Estimated by a model fitted to DFT

cubic LiCl(100) deposited on cubic Rb<sub>2</sub>TeCl<sub>6</sub>(100)
functional: ML-predicted r2SCAN+rVV10
work of separation: 0.19 J/m²

cubic Rb<sub>2</sub>TeCl<sub>6</sub>(100) deposited on orthorhombic Ba<sub>2</sub>ZnSb<sub>2</sub>(010)
functional: ML-predicted r2SCAN+rVV10
work of separation: 0.31 J/m²